Surrogate-model predictions

1. polar orthorhombic HfO2, Co on interstitial sites [-1]: ML-HSE06 hopping barrier for long-range diffusion 1.07 eV
2. α-Al2O3, Te on interstitial sites [+2]: estimated r2SCAN energy barrier for diffusion (excluding formation) 2.45 eV